Values estimated by a neural network for real and hypothetical materials.

crystal & symmetry & functional & estimated band gap [eV] \\
\hline
Na$_2$Sc$_2$PtO$_6$ & C2/m & ML-HSE & 4.17 \\
NiPdI$_4$ & P$\bar{1}$ & ML-HSE & 1.43 \\